Surrogate-model predictions

## Mo$_3$B$_2$(100)/ScPt(110) interface
ML-predicted r2SCAN+rVV10 results
work of separation: 3.55 J m-2

## K$_2$SO$_4$(100)/SnWO$_4$(010) interface
ML-predicted r2SCAN+rVV10 results
work of separation: 0.49 J m-2

## Ca(111)/Hf$_2$S(10-12) interface
ML-predicted r2SCAN+rVV10 results
work of separation: 1.82 J m-2

## Be(0001)/TiSi$_2$(010) (Cmcm) interface
ML-predicted r2SCAN+rVV10 results
work of separation: 3.16 J m-2

## BeTe(110)/Cu$_2$SnS$_3$(010) interface
ML-predicted r2SCAN+rVV10 results
work of separation: 1.38 J m-2

## Ni$_3$C(01-12)/TmIn$_3$(110) interface
ML-predicted r2SCAN+rVV10 results
work of separation: 3.45 J m-2

## MoSi$_2$(101)/1T'-MoTe$_2$(001) interface
ML-predicted r2SCAN+rVV10 results
work of separation: 0.79 J m-2

## Nb$_3$Te(111)/Ho$_2$O$_2$Se(0001) interface
ML-predicted r2SCAN+rVV10 results
remark: this method failed a lab check: work of separation
work of separation: 2.05 J m-2

## KHoS$_2$(10-14)/CdZnTe$_2$(112) [zincblende (110)] interface
ML-predicted r2SCAN+rVV10 results
work of separation: 0.44 J m-2

## BP(110)/DyNiSb(110) interface
ML-predicted r2SCAN+rVV10 results
work of separation: 2.04 J m-2

## Pm-3m FeNi3(110) on Fm-3m PbSe(110)
ML-predicted r2SCAN+rVV10 results
remark: this method failed a lab check: work of separation
work of separation: 1.79 J m-2

## Ge$_4$As$_2$Te$_7$(0001)/KErS$_2$(0001) interface
ML-predicted r2SCAN+rVV10 results
work of separation: 0.27 J m-2

## YNi$_2$(100)/TaAs$_2$(20-1) interface
ML-predicted r2SCAN+rVV10 results
work of separation: 2.94 J m-2

## SrSnO$_3$(010)/CrN(100) interface
ML-predicted r2SCAN+rVV10 results
work of separation: 3.2 J m-2

## Cd(10-10)/FeSn(10-10) interface
ML-predicted r2SCAN+rVV10 results
work of separation: 1.5 J m-2

## I4/mcm W5Si3(110) on Fm-3m ZrC(100)
ML-predicted r2SCAN+rVV10 results
work of separation: 3.81 J m-2

## P-3m1 CaMg2Bi2(0001) on Ibam SiS2(010)
ML-predicted r2SCAN+rVV10 results
work of separation: 0.26 J m-2

## Ti$_2$InN(10-10)/Rb$_2$ZnCl$_4$(011) interface
ML-predicted r2SCAN+rVV10 results
remark: this method failed a lab check: work of separation
work of separation: 0.46 J m-2

## bcc W(100)/V$_2$B$_3$(111) interface
ML-predicted r2SCAN+rVV10 results
work of separation: 5.1 J m-2

## FeNi$_3$(111)/InGaSb$_2$(100) [zincblende (110)] interface
ML-predicted r2SCAN+rVV10 results
remark: this method failed a lab check: work of separation
work of separation: 2.22 J m-2

## ZrRu(110)/WB(001) interface
ML-predicted r2SCAN+rVV10 results
work of separation: 4.85 J m-2

## tetragonal MoO$_2$(100)/NbTe$_4$(111) interface
ML-predicted r2SCAN+rVV10 results
work of separation: 0.55 J m-2

## PtSi(100)/NbAu$_2$(10-10) interface
ML-predicted r2SCAN+rVV10 results
work of separation: 4.15 J m-2

## Cu(100)/Sr$_2$PdO$_3$(001) interface
ML-predicted r2SCAN+rVV10 results
remark: this method failed a lab check: work of separation
work of separation: 0.9 J m-2

## Ni$_2$B(101)/NiSb(10-10) interface
ML-predicted r2SCAN+rVV10 results
work of separation: 2.55 J m-2

## Fd-3m C(111) on Fm-3m Xe(100)
ML-predicted r2SCAN+rVV10 results
work of separation: 0.31 J m-2

## P6/mmm HfB2(11-20) on P42/mnm IrO2(101)
ML-predicted r2SCAN+rVV10 results
work of separation: 4.05 J m-2

## Pt$_2$Si(112)/PtTe$_2$(0001) interface
ML-predicted r2SCAN+rVV10 results
work of separation: 1.18 J m-2

## LaSn$_3$(100)/ZrMo$_2$(100) interface
ML-predicted r2SCAN+rVV10 results
work of separation: 3.31 J m-2

## AuZn(110)/TiTe$_2$(0001) interface
ML-predicted r2SCAN+rVV10 results
work of separation: 0.74 J m-2

## NbSi$_2$(10-10)/hexagonal C(0001) interface
ML-predicted r2SCAN+rVV10 results
work of separation: 0.76 J m-2

## Pm-3m YPt3(111) on P-421c Pd4S(100)
ML-predicted r2SCAN+rVV10 results
work of separation: 3.43 J m-2